At the ML-r2SCAN+rVV10 level, KSi6Se8 [P-3] shows a heat of formation of -0.50 eV atom⁻¹.
At the ML-r2SCAN meta-GGA level, the Be3Ir/ZrO2 interface (remark: a learned potential made the glass; this method failed a lab check) shows a Φ_m,eff of 3.75 eV.
According to ML-r2SCANh, TlCaCuAs2S5 [P-6m2] has a static dielectric constant ε_0 of 16.2.
According to ML-r2SCAN meta-GGA, Ca2Ti4Al3PtC6 [Pm] has a bulk modulus K of 140 GPa.
According to ML-r2SCAN+rVV10 with HSE06 band edges, Cu (110) (Fm-3m)/CdCl2 (0001) (R-3m) (remark: this method failed a lab check) has a Schottky barrier to the conduction band of 0.23 eV.
At the ML-HSEsol level, the potassium cobalt oxide K2CoO3 [Cmcm] shows a heat of formation of -1.39 eV atom⁻¹.
According to ML-r2SCAN+rVV10, Be2AlNbN4 [I-42m] has a heat of formation of -1.24 eV atom⁻¹.
According to ML-r2SCAN meta-GGA, Nb31TaGe15B [R-3m] has a shear modulus of elasticity of 104 GPa.
At the ML-r2SCAN meta-GGA level, the (001) face of niobium silicide Nb19Si5 [Pmmm] shows a surface energy γ of 2.38 J/m².
At the ML-r2SCAN with HSE06 band edges level, a Sr/F-terminated diamond (110) Schottky contact (remark: this method failed a lab check) shows a Schottky barrier to the conduction band of 0.68 eV.
According to ML-r2SCAN+rVV10, Cs8Y4U6CS23 [I4/mmm] has a shear modulus of elasticity of 25.7 GPa.
According to ML-r2SCAN meta-GGA, the V-Pd-Ga compound V12PdGa3 [I4/m] has a heat of formation of -0.21 eV atom⁻¹.